Estimates from a network trained on simulations for possibly hypothetical materials (not calculations)

Crystal & Space group & Functional & Estimated VBM–CBM gap [eV] \\
\hline
Y$_2$Ge$_3$N$_4$ & No. 28 & ML-r²SCAN & 0.00 \\
N$_{20}$H$_{18}$ & No. 5 & ML-r2SCAN+rVV10 & 3.59 \\